LaCuZr2N4 (lanthanum copper zirconium nitride) (space group P21/c), Zr-site Al (Al_Zr); ML-r2SCAN with HSE06 band edges (remark: further charges may be stable); (0/1-) charge transition level below the CBM 1.18 eV